At the ML-HSE level, monoclinic KH₂ (C2/m) shows a predicted band gap of 4.49 eV.

At the ML-GW (G0W0@r2SCAN) level, rhombohedral RbPd₂Se₃ (R3̄m) shows a predicted band gap of 1.26 eV.

At the ML-HSE level, monoclinic Sr₂O(SeO₄) (C2/m) shows a predicted band gap of 3.44 eV.

According to ML-HSE, SnCoO6 (P-31c) has a predicted band gap of 2.01 eV.